The numbers that follow are not calculations or measurements: all are machine-learned estimates of what the specified method would give. Some random noise has been added.

For Ag(001) on Mo2N(001) (anti-anatase structure) with 9.7 atoms of Si per square nanometre trapped beneath the film (remark: this method has passed no lab check, and failed one on pairs that react), the ML-r2SCAN+rVV10 impurity-modified work of separation is 1.77 J/m².
With exchange and correlation described by ML-r2SCAN, the interfacial work of separation for Pb(001) bonded to NiSi(011) (MnP structure) with an amount of B equivalent to 1.00 ML in between (remark: not checked against measurements) is about 0.8 J/m².
As for Bi on the Si sublattice located at the SiGe(001)/amorphous Hf0.7Al0.3O1.59N0.18 boundary (remark: an idealized interface; a learned potential made the glass), the solute segregation energy (energy with the dopant at its preferred interface site less that with it in the semiconductor) with ML-r2SCAN comes out at 0.0 eV.
The ML-r2SCAN interfacial work of separation for a layer of Bi(0001) on a substrate of anti-rutile-type Ti2N(111) with Cl at an areal density of 3.9 nm^-2 sandwiched between them (remark: not checked against measurements) is about 0.0 J/m².
For the first-neighbour pair formed by an added S atom on top of the layer and the Sc-on-W substitution in monolayer WSe2, we find the ML-HSE06 binding energy (separated minus paired, all defects neutral) to be about 1.3 eV.
In ML-r2SCAN, the best-site segregation energy (interface minus semiconductor interior) associated with Al at a site normally held by Si at the YSi/SiGe(110) interface (remark: an idealized interface) is -0.1 eV.
Result for one Ga atom in place of a host Ge atom at the interface of Ge(001) with an overlayer of Lu3Si5 (AlB2 type with ordered vacancies) (remark: an idealized interface), ML-r2SCAN level, bulk-to-interface segregation energy: -0.75 eV.
When an interface between EuSi2 (ThSi2 type) and SiGe(001) containing one Cl atom in an interstitial position (remark: an idealized interface) is treated with ML-r2SCAN, the segregation energy per atom (most stable interface position minus a position inside the semiconductor) is -5.3 eV.
